A fitted model's guesses for real and hypothetical materials.

With ML-TASK, we obtain for Rb5NdO4 (#61) (remark: 4f levels left out) an estimated energy band gap of 3.65 eV.